Neural-network predictions for possibly hypothetical materials (not first-principles results).

SrGa$_{2}$O$_{4}$ (space group #14)
functional: ML-r2SCAN
low-frequency dielectric constant: 10.7

Mg$_{28}$Te$_{42}$Se$_{30}$ glass
functional: ML-r2SCAN+rVV10
remark: a learned potential made the glass
Young's modulus: 28.8 GPa

Ho$_{2}$WAl$_{3}$ (space group #194)
functional: ML-r2SCAN
compression modulus: 104 GPa

MgZnScAlS$_{5}$ (space group #156)
functional: ML-r2SCAN and r2SCAN+rVV10
ε$_{inf}$: 5.39